Output of a DFT surrogate for known or invented materials (not calculations)

[ML-r²SCAN+rVV10] 1L ZrNCl on a Ti2CCl2 electrode: work per unit area to rigidly separate the interface = 0.23 J/m²
[ML-r²SCAN+rVV10] 1L phosphorene on a Zn(10-10) electrode: work per unit area to rigidly separate the interface = 0.51 J/m²
[ML-r²SCAN+rVV10] 1L PbI2 on a RuAl(110) electrode: work per unit area to rigidly separate the interface = 1.23 J/m²
[ML-r²SCAN+rVV10] 1L arsenene on a NiAl(110) electrode: work per unit area to rigidly separate the interface = 1.11 J/m²
[ML-r²SCAN+rVV10] 1L WSi2N4 on a Nb(100) electrode: work per unit area to rigidly separate the interface = 0.79 J/m²
[ML-r²SCAN+rVV10] 1L α-In2Se3 (tetrahedral In down) on a Co(0001) electrode: work per unit area to rigidly separate the interface = 2.00 J/m²
[ML-r²SCAN+rVV10] 1L PdSe2 on a Cu(110) electrode: work per unit area to rigidly separate the interface = 1.90 J/m²
[ML-r²SCAN+rVV10] 1L ZrNCl on a Hf(0001) electrode: work per unit area to rigidly separate the interface = 1.07 J/m²